Machine-learning estimates, not calculations

When the first-neighbour pair formed by Te substituting for As and a single C atom replacing In in In0.5Ga0.5As, with In and Ga in alternate (001) planes (the real alloy is mostly random) is calculated with estimated HSE06, the binding energy of the neutral pair is 0.18 eV. We ran surrogate HSE06 on Ba substituting for Hf as a nearest neighbour of Na occupying one Hf site in monoclinic HfO2 (P21/c) and found that its energy lowering upon pairing, Ba_Hf(-2) + Na_Hf(-1) → Ba_Hf–Na_Hf(-3) is 1.32 eV. When the nearest-neighbour configuration of Co at an interstitial site and substitutional Cl on the C site in 4H-SiC is calculated with surrogate HSE06, the pair binding energy at total charge +1 is 1.14 eV. When a Br_O substitution next to a Ge_Si substitution in quartz (SiO2) (P3221) is calculated with estimated HSE06, the binding energy (positive if they attract) (Br_O(0) + Ge_Si(0) → Br_O–Ge_Si(0)) is 1.23 eV. When one C atom in place of a host O atom immediately neighbouring La substituting for Ge in quartz-type GeO2 is calculated with ML-HSE06, the binding energy of the complex formed via C_O(+1) + La_Ge(-1) → C_O–La_Ge(0) is 2.26 eV. We ran ML-HSE06 on a complex of Pt in place of one Si atom and interstitial Cl in diamond cubic Si (Fd-3m) and found that its pair binding energy (Pt_Si(-1) + Cl_i(0) → Pt_Si–Cl_i(-1)) is 1.37 eV. We ran ML-predicted HSE06 on Li on Ga's site next to interstitial Cu in β-Ga2O3 and found that its binding energy (positive if they attract) (Li_Ga(0) + Cu_i(+2) → Li_Ga–Cu_i(+2)) is 1.38 eV. We ran ML-HSE06 on a complex of a single Cu interstitial and a single Cl atom replacing N at nearest-neighbour separation in wurtzite GaN and found that its binding energy (positive if they attract) (Fermi level at mid-gap) is -0.76 eV. We ran ML-predicted HSE06 on the Cr_i-Ni_i pair in anatase TiO2 and found that its energy lowering upon pairing, Cr_i(0) + Ni_i(0) → Cr_i–Ni_i(0) is 0.4 eV. When an O atom occupying a Si site beside N substituting for Si in zinc-blende SiGe (an ordered alloy) is calculated with ML-predicted HSE06, the equilibrium binding energy at the valence band's top is 0.43 eV. We ran ML-estimated HSE06 on Ge on Zn's site next to interstitial Cl in sphalerite (ZnS) and found that its binding energy (positive if they attract) (Ge_Zn(+2) + Cl_i(+1) → Ge_Zn–Cl_i(+3)) is -0.74 eV. We ran surrogate HSE06 on La on the Si sublattice next to the Ta_Si substitutional defect in Si2N2O (Cmc21) and found that its binding energy when E_F lies at the valence band's top is 0.22 eV. When Ca at a site normally held by Al adjacent to interstitial Na in wurtzite AlN is calculated with ML-predicted HSE06, the binding energy, neutral complex from neutral partners is 5.36 eV. When the Mg_Hf-S_O complex in HfZrO4 (Pc) (an ordered alloy) is calculated with ML-estimated HSE06, the binding energy (positive if they attract) (Mg_Hf(-2) + S_O(0) → Mg_Hf–S_O(-2)) is 0.57 eV. We ran ML-estimated HSE06 on the nearest-neighbour pair of the Ta-on-Sn substitution and a single Mg atom replacing Sn in rutile SnO2 (P42/mnm) and found that its binding energy with the Fermi level at mid-gap is 1.31 eV. We ran ML-estimated HSE06 on the 1NN complex of a single C atom replacing Al with the In_Al substitutional defect in corundum (Al2O3) and found that its pair binding energy at total charge -4 is 2.03 eV.